Rough figures, taken from calculations and perturbed at random.

What does approximate DFT-r2SCAN give for the Em in the (0 0 1) plane of Al_i migration in 4H-silicon carbide (#186, 3+ charge state)? 2.5 eV.
Approximate DFT-HSE06 (−/0) level's depth below the conduction band minimum for a pair made of B at the Si position and an interstitial O atom in 4H-silicon carbide (#186) (remark: B_Si–O_i can rearrange into a lower defect): about 2.13 eV.
The approximate DFT-r2SCAN number for the metastable (2+/3+) level relative to the valence band maximum of a pair made of Al at the Hf position and N at the O position in hafnia (#29) is about 2.0 eV.
For a system consisting of a pair made of Ge at the Ga position and Ge at the Ga position in beta-gallium(III) oxide, the approximate DFT-HSE06 binding energy (positive if bound) for Fermi level at the host's own trapped hole's level is -0.6 eV.
With approximate r²SCAN with HSE06 band edges, the p-type Schottky barrier height for ZrRh3 on an InGaP2 (001) substrate (remark: this method failed its lab check) is about 1.36 eV.
In the case of Pm-3m NdZn(100) on Pnma YScO3(100) (remark: this method failed a lab check: a barrier's change between two metals on one substrate; 4f levels left out), the n-type Schottky barrier height from approximate r²SCAN+rVV10 with HSE06 band edges is about 1.6 eV.
The value we adopt for the approximate PBE0 acceptor ionization energy (−/0) of a pair made of Li at the Al position and S at the N position in aluminum nitride is about 1.68 eV.
